# A fitted model's guesses for real and hypothetical materials

SrHAsO₄·H₂O (Pbca) by ML-r²SCAN -> electron effective mass m* 0.52 m0
a-Si₀.₇Zr₀.₃O₁.₄₅N₀.₃₆/GaN interface by ML-r2SCAN with hybrid band edges (remark: a learned potential made the glass; this method failed a lab check) -> conduction-edge offset (barrier for electrons) 2.55 eV
Ca₄HgBi₄IrBr₅ (P4/mmm) by ML-r2SCAN+rVV10 -> shear modulus μ 16.3 GPa
amorphous Al₀.₃₇Y₀.₂₈Si₀.₂₂La₀.₁₃O₁.₆₁ by ML-r2SCAN+rVV10 (remark: a learned potential made the glass) -> modulus of elasticity 102 GPa
Ta₅Ru₆Pd(0 1 5) (Immm) by ML-PBEsol -> vacuum work function 4.42 eV
Y₁₂Si₅S₂₈ (P3) by ML-r²SCAN -> hole effective mass 5.8 m0
CsBa₂Ga₃F₁₄ (P1̄) by ML-r²SCAN -> electron effective mass m* 0.57 m0
amorphous In₀.₇₄Ti₀.₂₆O₁.₆₃ by ML-r²SCAN (remark: a learned potential made the glass) -> static dielectric constant 19.3